Surrogate-model predictions

1. Im-3m W(111) on P6/mmm LaGa2(0001): ML-predicted r2SCAN+rVV10 work of separation per unit area 4.34 J m-2